Machine-learning estimates, not calculations

V_B–Ba_B in c-BAs was studied in ML-predicted HSE06 (remark: shallow levels aren't counted), where its transition level above valence band (0/-1) equals 0.88 eV.
Within ML-estimated HSE06, Ti on Si's site next to Zr on Si's site in β-Si3N4 in P63/m (remark: shallow levels aren't counted) is found to have a transition level above valence band (-2/-3) of 5.52 eV.
A vacancy of Ga next to interstitial Be in wurtzite GaN in P63mc was studied in ML-predicted HSE06 (remark: shallow levels aren't counted), where its transition level above valence band (0/-1) equals 1.52 eV.
N_O–Fe_Al in theta-Al2O3 in C2/m was studied in surrogate HSE06 (remark: shallow levels aren't counted), where its transition level above valence band (+4/+3) equals 0.01 eV.
Within estimated HSE06, Cu_i–V_O in m-HfO2 (remark: shallow levels aren't counted) is found to have a transition level above valence band (-2/-3) of 5.59 eV.
P on Be's site next to a vacancy of Be in wurtzite BeO in P63mc was studied in ML-HSE06 (remark: shallow levels aren't counted), where its transition level above valence band (-3/-5) equals 9.06 eV.
Pt on C's site next to interstitial Cu in C in Fd-3m was studied in ML-predicted HSE06 (remark: shallow levels aren't counted), where its transition level above valence band (0/-1) equals 3.11 eV.
Lu_Ga–Li_Zn in InGaZnO4 in P2/m (ordered alloy phase) was studied in ML-predicted HSE06 (remark: shallow levels aren't counted), where its transition level above valence band (0/-1) equals 0.67 eV.
P_O–Al_Zr in ordered Hf0.5Zr0.5O2 in Pc (ordered alloy phase) was studied in surrogate HSE06 (remark: shallow levels aren't counted), where its transition level above valence band (+6/+4) equals 1.46 eV.
H_i–W_Ga in cubic GaAs was studied in ML-estimated HSE06 (remark: shallow levels aren't counted), where its transition level above valence band (+2/+1) equals 0.57 eV.
Within surrogate HSE06, Te on Si's site next to interstitial Na in diamond cubic Si in Fd-3m (remark: shallow levels aren't counted) is found to have a transition level above valence band (+2/+1) of 0.36 eV.
Ga_Mo–F_S in 2H-MoS2 was studied in estimated HSE06 (remark: shallow levels aren't counted), where its transition level above valence band (-1/-2) equals 0.5 eV.
Within surrogate HSE06, Ga_B–Fe_B in BN in F-43m (remark: shallow levels aren't counted) is found to have a transition level above valence band (0/-1) of 3.98 eV.
Ca on Al's site next to Si on La's site in rhombohedral LaAlO3 in R-3c was studied in ML-estimated HSE06 (remark: shallow levels aren't counted), where its transition level above valence band (+2/+1) equals 0.59 eV.
Within estimated HSE06, Re_Si–F_O in α-quartz SiO2 in P3_221 (remark: shallow levels aren't counted) is found to have a transition level above valence band (+3/+2) of 0.96 eV.
Within ML-HSE06, F_i–N_F in CaF2 in Fm-3m (remark: shallow levels aren't counted) is found to have a transition level above valence band (+4/+3) of 0.1 eV.
V_N–As_N in wurtzite AlN in P6_3mc was studied in estimated HSE06 (remark: shallow levels aren't counted), where its transition level above valence band (+2/+1) equals 1.09 eV.
Within ML-estimated HSE06, Sn_Zr–Hf_Zr in m-ZrO2 (remark: shallow levels aren't counted) is found to have a transition level above valence band (0/-2) of 4.18 eV.
S on O's site next to interstitial Mn in hexagonal La2O3 in P-3m1 was studied in estimated HSE06 (remark: shallow levels aren't counted), where its transition level above valence band (-1/-2) equals 5.29 eV.
As_Si–As_C in 4H-SiC was studied in estimated HSE06 (remark: shallow levels aren't counted), where its transition level above valence band (+2/+1) equals 2.62 eV.
C_i–Cl_O in MgO in Fm-3m was studied in ML-estimated HSE06 (remark: shallow levels aren't counted), where its transition level above valence band (+3/+2) equals 2.03 eV.
Within surrogate HSE06, Si_Ge–Be_Ge in alpha-quartz GeO2 in P3_121 (remark: shallow levels aren't counted) is found to have a transition level above valence band (-1/-2) of 2.91 eV.
C on O's site next to Mo on Ga's site in β-Ga2O3 in C2/m was studied in ML-estimated HSE06 (remark: shallow levels aren't counted), where its transition level above valence band (+3/+2) equals 1.76 eV.
Within ML-estimated HSE06, Si on W's site next to Ti on W's site in 2H-WS2 in P63/mmc (remark: shallow levels aren't counted) is found to have a transition level above valence band (-1/-2) of 0.66 eV.